{"formula": "Ga9In6Zn2Mg8Ge", "sg": "R3, No. 146", "xc": "ML-r2SCAN", "real relative permittivity (n² − k²) at 633 nm": -33}
{"formula": "DyAgIn", "sg": "P-62m", "xc": "ML-r2SCAN", "real relative permittivity (n² − k²) at 633 nm": -2}
{"formula": "Y8InNi8Ru3", "sg": "P-31m", "xc": "ML-r2SCAN", "real relative permittivity (n² − k²) at 633 nm": -2}
{"formula": "NiCu2La3Cl6", "sg": "Cm, No. 8", "xc": "ML-r2SCAN", "real relative permittivity (n² − k²) at 633 nm": 5}
{"formula": "SnZr6As3Si2", "sg": "C2/m, No. 12", "xc": "ML-r2SCAN", "real relative permittivity (n² − k²) at 633 nm": 5}
{"formula": "Rh9Mg9Ca2Sr", "sg": "I4/mmm, No. 139", "xc": "ML-r2SCAN", "real relative permittivity (n² − k²) at 633 nm": -6}
{"formula": "Au2Rh2Y", "sg": "P4/nmm, No. 129", "xc": "ML-r2SCAN", "real relative permittivity (n² − k²) at 633 nm": -4}
{"formula": "CoV3Zr2", "sg": "P2, No. 3", "xc": "ML-r2SCAN", "real relative permittivity (n² − k²) at 633 nm": -5}
{"formula": "SbTa", "sg": "P2_13, No. 198", "xc": "ML-r2SCAN", "real relative permittivity (n² − k²) at 633 nm": 9}
{"formula": "Sn2Nb2Ti", "sg": "P4/mbm, No. 127", "xc": "ML-r2SCAN", "real relative permittivity (n² − k²) at 633 nm": 3}
{"formula": "Nb2NiSi2", "sg": "C2/m", "xc": "ML-r2SCAN", "real relative permittivity (n² − k²) at 633 nm": 5}
{"formula": "Pt5Ir5Cu12", "sg": "F-43m, No. 216", "xc": "ML-r2SCAN", "real relative permittivity (n² − k²) at 633 nm": -12}